# Surrogate-model predictions

AlTiTaO6 in P321, (10-10) surface, from the bulk band edges by ML-HSE06 -> E_vac − E_VBM 8.62 eV
BiGeSbO₆ (0 0 1) surface in #18, from the bulk band edges by ML-HSE06 -> E_vac − E_VBM 6.27 eV